Properties predicted by machine learning for real and hypothetical materials (not simulated directly):

compound  symmetry  system  functional  remark  result
orthorhombic YAlO3(001) on top of hexagonal LiPd(10-10)  -  -  ML-r2SCAN+rVV10  this method failed a lab check  separation work 1.80 J/m^2
Na5SrCeNi2O11  P21/c, No. 14  -  ML-DFT-r2SCAN  -  shear modulus μ 40.5 GPa
amorphous Sb9Se91  -  -  ML-r2SCAN+D3  a learned potential made the glass  formation energy per atom 0.06 eV/atom
Ir  Fm-3m  dilute Ag solute  ML-DFT-r2SCAN  -  enthalpy of solution from the pure element 1.61 eV
Mg2Sn2NP3  C2, No. 5  -  ML-DFT-HSE06  -  optical permittivity ε_opt 7.70
Sc4Ir7Ga6  Im-3m, No. 229  -  ML-DFT-r2SCAN  -  intraband plasma frequency 2.80 eV
largely disordered BaSr electrode on amorphous HfO2  -  -  ML-DFT-r2SCAN  a learned potential made the glass; this method failed a lab check  effective work function 3.24 eV
amorphous 43.3TeO2·39.2SrO·14.4MgO·3.1Al2O3  -  -  ML-DFT-r2SCAN  a learned potential made the glass  dielectric constant κ (static) 12.9
cubic Laves phase YNi2(100) on top of fcc Pd(100)  -  -  ML-r2SCAN+rVV10  this method failed a lab check  separation work 4.28 J/m^2
Sc4MgSb5  I41/amd, No. 141  -  ML-DFT-r2SCAN  -  resistivity ρ at 300 K 29.6 uOhm cm
Ag2ZnF5  Cc, No. 9  absolute temperature 300 K  ML-DFT-r2SCAN  -  lattice thermal conductivity κl in the absence of isotopic disorder 1.13 W/mK
Hf3Al4In8  P2/m  (001) surface  ML-DFT-r2SCAN  -  work function 4.20 eV
Pr4In2Te  Cm, No. 8  -  ML-r2SCAN+rVV10  -  shear modulus μ 25.7 GPa
BaPb15S16  Im-3m, No. 229  -  ML-DFT-HSE06  -  estimated VBM–CBM gap 0.94 eV
SrMnP2S8  P-3, No. 147  -  ML-DFT-r2SCAN  without LO-TO splitting  highest phonon wavenumber at q = 0 (without LO–TO splitting) 571 cm^-1
amorphous SiO2/HfO2 stack with an oxide layer whose cations are 50% technetium and 50% gallium  -  -  ML-DFT-r2SCAN  a learned potential made the glass; this method failed a lab check; the HfO2 is largely crystalline  threshold voltage shift -0.055 V
(11-23) YAsO3 surface  R3m, No. 160  -  ML-r2SCAN+rVV10  -  γ_surf 0.97 J/m^2
amorphous 57SiO2·43TiO2  -  -  an ML model of a learned potential  -  ρ 2.80 g cm⁻³
SrTiO3/PbSnO3 on Sr0.5Pb0.5TiO3(001)  -  -  an ML model of a dielectric-dependent hybrid + SOC  this method failed a lab check  conduction band discontinuity ΔEc (positive if higher in the second layer) 0.07 eV
amorphous 70.9HfO2·14.3Sc2O3·14.9SiO2  -  -  ML-DFT-r2SCAN  a learned potential made the glass  dielectric constant κ (static) 16.9
C18H16Br2N2O10  P-1, No. 2  -  ML-r2SCAN+rVV10  -  electron band mass 7.3 mₑ
PtV2O7  C2/c, No. 15  -  ML-r2SCAN+U+rVV10  -  formation energy from the elements -1.80 eV/atom
(130) Bi2OSF2 surface  Pmc21, No. 26  from the bulk band edges  ML-DFT-r2SCAN  -  VBM depth below vacuum 5.99 eV
amorphous 82GeO2·18SiO2  -  -  ML-DFT-r2SCAN  a learned potential made the glass  dielectric constant κ (static) 5.22